According to ML-r2SCAN with hybrid band edges, amorphous Ta0.7La0.3Te1.34N0.57 on GaN (remark: a learned potential made the glass; this method failed a lab check) has an electron barrier from GaN into Ta₀.₇La₀.₃Te₁.₃₄N₀.₅₇ of 0.8 eV.
At the ML-r2SCAN with hybrid band edges level, the a-Rh₀.₆Si₀.₄O₁.₄₆N₀.₁₆/InGaAs₂ interface (remark: a learned potential made the glass; this method failed a lab check) shows an electron barrier from InGaAs₂ into Rh₀.₆Si₀.₄O₁.₄₆N₀.₁₆ of 2.1 eV.
At the ML-r2SCAN with hybrid band edges level, the a-N₀.₆Si₀.₄O₁.₇/In₂AsP interface (remark: a learned potential made the glass; this method failed a lab check) shows an electron barrier from In₂AsP into N₀.₆Si₀.₄O₁.₇ of 3.6 eV.
At the ML-r2SCAN with hybrid band edges level, the a-Sr₀.₇Mg₀.₃O/gallium nitride interface (remark: a learned potential made the glass; this method failed a lab check) shows an electron barrier from GaN into Sr₀.₇Mg₀.₃O₁ of 1.2 eV.
According to ML-r2SCAN with hybrid band edges, the a-Be₂La₂O₅/germanium interface (remark: a learned potential made the glass; this method failed a lab check) has an electron barrier from Ge into Be₂La₂O₅ of 3.1 eV.
At the ML-r2SCAN with hybrid band edges level, the a-In₀.₉Al₀.₁O₁.₅/4H-SiC interface (remark: a learned potential made the glass; this method failed a lab check) shows an electron barrier from 4H-SiC into In₀.₉Al₀.₁O₁.₅ of -1.8 eV.
At the ML-r2SCAN with hybrid band edges level, the a-Lu₀.₈Tm₀.₂O₁.₅/gallium nitride interface (remark: a learned potential made the glass; this method failed a lab check; 4f levels left out) shows an electron barrier from GaN into Lu₀.₈Tm₀.₂O₁.₅ of 1.3 eV.
According to ML-r2SCAN with hybrid band edges, the a-Si₀.₇Nb₀.₃O₂.₁₅/silicon interface (remark: a learned potential made the glass; this method failed a lab check) has an electron barrier from Si into Si₀.₇Nb₀.₃O₂.₁₅ of 1.2 eV.
According to ML-r2SCAN with hybrid band edges, amorphous Zr0.6Ti0.4O2 on SiGe (remark: a learned potential made the glass; this method failed a lab check) has an electron barrier from SiGe into Zr₀.₆Ti₀.₄O₂ of 0.9 eV.
At the ML-r2SCAN with hybrid band edges level, the a-B₀.₇Al₀.₃O₁.₂₉N₀.₁₄/gallium nitride interface (remark: a learned potential made the glass; this method failed a lab check) shows an electron barrier from GaN into B₀.₇Al₀.₃O₁.₂₉N₀.₁₄ of 4.1 eV.
According to ML-r2SCAN with hybrid band edges, the a-Hf₀.₆Mg₀.₄Se₁.₆/gallium nitride interface (remark: a learned potential made the glass; this method failed a lab check) has an electron barrier from GaN into Hf₀.₆Mg₀.₄Se₁.₆ of 1.0 eV.
At the ML-r2SCAN with hybrid band edges level, the a-Sc₂O₃/Ga₂AsSb interface (remark: a learned potential made the glass; this method failed a lab check) shows an electron barrier from Ga₂AsSb into Sc₂O₃ of 2.4 eV.
According to ML-r2SCAN with hybrid band edges, the a-Si₀.₆La₀.₄O₁.₈/germanium interface (remark: a learned potential made the glass; this method failed a lab check) has an electron barrier from Ge into Si₀.₆La₀.₄O₁.₈ of 3.7 eV.
According to ML-r2SCAN with hybrid band edges, the a-Ca₀.₈Hf₀.₂O₁.₂/single-layer tungsten disulfide interface (remark: a learned potential made the glass; this method failed a lab check) has an electron barrier from WS₂ into Ca₀.₈Hf₀.₂O₁.₂ of 3.0 eV.
According to ML-r2SCAN with hybrid band edges, the a-La₀.₇P₀.₃O₁.₈/gallium nitride interface (remark: a learned potential made the glass; this method failed a lab check) has an electron barrier from GaN into La₀.₇P₀.₃O₁.₈ of 2.7 eV.
At the ML-r2SCAN with hybrid band edges level, the a-Si₀.₉B₀.₁O₁.₁₉N₀.₅₁/gallium antimonide interface (remark: a learned potential made the glass; this method failed a lab check) shows an electron barrier from GaSb into Si₀.₉B₀.₁O₁.₁₉N₀.₅₁ of 3.5 eV.
At the ML-r2SCAN with hybrid band edges level, the a-Si₀.₆Sc₀.₄O₁.₈/silicon interface (remark: a learned potential made the glass; this method failed a lab check) shows an electron barrier from Si into Si₀.₆Sc₀.₄O₁.₈ of 2.2 eV.
At the ML-r2SCAN with hybrid band edges level, amorphous Ga0.7Si0.3O1.65 on 3C-SiC (remark: a learned potential made the glass; this method failed a lab check) shows an electron barrier from 3C-SiC into Ga₀.₇Si₀.₃O₁.₆₅ of 0.8 eV.
At the ML-r2SCAN with hybrid band edges level, amorphous ZnSiO3 on 4H-SiC (remark: a learned potential made the glass; this method failed a lab check) shows an electron barrier from 4H-SiC into ZnSiO₃ of 0.5 eV.
At the ML-r2SCAN with hybrid band edges level, amorphous Tb0.7Nb0.3O1.8 on monolayer MoS2 (remark: a learned potential made the glass; this method failed a lab check; 4f levels left out) shows an electron barrier from MoS₂ into Tb₀.₇Nb₀.₃O₁.₈ of 2.6 eV.
At the ML-r2SCAN with hybrid band edges level, the a-HoErO₃/single-layer tungsten diselenide interface (remark: a learned potential made the glass; this method failed a lab check; 4f levels left out) shows an electron barrier from WSe₂ into HoErO₃ of 2.6 eV.
At the ML-r2SCAN with hybrid band edges level, the a-Sn₀.₈Si₀.₂O₂/germanium interface (remark: a learned potential made the glass; this method failed a lab check) shows an electron barrier from Ge into Sn₀.₈Si₀.₂O₂ of -0.2 eV.
At the ML-r2SCAN with hybrid band edges level, the a-Zr₀.₈La₀.₂O₁.₉/4H-SiC interface (remark: a learned potential made the glass; this method failed a lab check) shows an electron barrier from 4H-SiC into Zr₀.₈La₀.₂O₁.₉ of 0.3 eV.
According to ML-r2SCAN with hybrid band edges, the a-LaTaO₄/indium phosphide interface (remark: a learned potential made the glass; this method failed a lab check) has an electron barrier from InP into LaTaO₄ of 2.4 eV.